Estimates for ideal, clean interfaces

When a Pm-3m VIr3(100)/Fd-3m ScNi2(100) junction is calculated with surrogate r²SCAN+rVV10, the work of separation is 4.71 J/m². When P42/mnm TaO2(100) on I4/mmm Sr4As2O(001) is calculated with surrogate r²SCAN+rVV10 (remark: this method failed a lab check: work of separation), the work of separation is 1.1 J/m². When a R-3m SnSb2Te4(0001)/I4/mmm Sr4As2O(101) junction is calculated with surrogate r²SCAN+rVV10, the work of separation is 0.61 J/m². We ran surrogate r²SCAN+rVV10 on C2/m TaSb2(20-1) on Fm-3m Cs2PbCl6(100) (remark: this method failed a lab check: work of separation) and found that its work of separation is 0.22 J/m². When a Cmcm BaPd(010)/P63/mmc Zn(0001) junction is calculated with surrogate r²SCAN+rVV10, the work of separation is 1.34 J/m². When Fm-3m Ag(100) on P-3m1 AgScSe2(10-10) is calculated with surrogate r²SCAN+rVV10 (remark: this method failed a lab check: work of separation), the work of separation is 1.13 J/m². When a Pm-3m TmAu(111)/R-3m AgScO2(0001) junction is calculated with surrogate r²SCAN+rVV10 (remark: this method failed a lab check: work of separation), the work of separation is 3.53 J/m². When Fm-3m TiN(100) on P4/nmm TaMoN(001) is calculated with surrogate r²SCAN+rVV10, the work of separation is 3.69 J/m². When an Im-3m Fe(111)/P21/m NbSe3(10-1) junction is calculated with surrogate r²SCAN+rVV10, the work of separation is 1.73 J/m². We ran surrogate r²SCAN+rVV10 on a Fm-3m Ag(111)/Pnma HfSi(001) junction and found that its work of separation is 2.28 J/m². When Fm-3m LaS(100) on R-3m Bi(01-12) is calculated with surrogate r²SCAN+rVV10, the work of separation is 1.18 J/m². When I4/mcm CuAl2(211) on Fm-3m LaN(100) is calculated with surrogate r²SCAN+rVV10 (remark: this method failed a lab check: work of separation), the work of separation is 1.93 J/m².